Machine-learning estimates, not calculations

With ML-predicted r²SCAN+rVV10, we obtain for MgAg (100) grown on Gd2BiO2 (001) an interfacial work of separation of 1.86 J/m^2.

Calculations on Cd (10-10) grown on Ru (10-10) with ML-predicted r²SCAN+rVV10 yield an interfacial work of separation of 3.02 J/m^2.

Calculations on SnS2 (0001) grown on Li3Sb (111) with ML-predicted r²SCAN+rVV10 yield an interfacial work of separation of 0.68 J/m^2.

With ML-predicted r²SCAN+rVV10, we obtain for CaSe (100) grown on MgO (100) an interfacial work of separation of 0.4 J/m^2.

Calculations on Fm-3m LaSb(100) on I4/mmm MoSi2(101) with ML-predicted r²SCAN+rVV10 yield an interfacial work of separation of 1.62 J/m^2.

Calculations on hexagonal La (0001) grown on In (001) with ML-predicted r²SCAN+rVV10 yield an interfacial work of separation of 2.04 J/m^2.

With ML-predicted r²SCAN+rVV10, we obtain for Hf5Te4 (110) grown on NbPd3 (001) an interfacial work of separation of 2.22 J/m^2.

With ML-predicted r²SCAN+rVV10, we obtain for LaBi (100) grown on MoGe2 (100) an interfacial work of separation of 1.5 J/m^2.